Neural-network predictions for possibly hypothetical materials:

Task: estimate the ML-r2SCAN result for tetragonal Sr2IrCu3Ge4 (space group P-4m2) (remark: probably metallic, and in good metals electrons carry most of the heat).
Answer: minimum lattice thermal conductivity 0.683 W/(m K)

Task: estimate the ML-r2SCAN result for rhombohedral Ca3Fe7Al2 (space group R-3m) (remark: probably metallic, and in good metals electrons carry most of the heat).
Answer: minimum lattice thermal conductivity 1.02 W/(m K)